# Output of a DFT surrogate for known or invented materials (not calculations)

[ML-HSE06 + SOC] GaAs/GaAs0.8125Sb0.1875 on InP(001) (remark: this method failed a lab check): band offset VBM(GaAs) − VBM(GaAs₀.₈₁₂₅Sb₀.₁₈₇₅) = -0.11 eV
[ML-DFT-HSE06] MnCrTeO6 (Pc): electronic contribution to the dielectric constant = 5.54
[ML-DFT-r2SCAN] Gd₂S₅Y (Pnma): formation energy = -2.25 eV per atom
[ML-DFT-PBEsol] Au₄Hf (I4/m): intrinsic resistivity at 300 K = 16.3 μΩ·cm